Calculated results with some random noise added

approximate HSE06 run on 3C-SiC (F-43m), substitutional P on the Si site paired with the V_Si defect at nearest-neighbour distance (remark: P_Si–v_Si can rearrange into a lower defect; v_Si can rearrange into a lower defect) finished: binding energy (positive if they attract) (P_Si(+1) + v_Si(-1) → P_Si–v_Si(0)) = 0.86 eV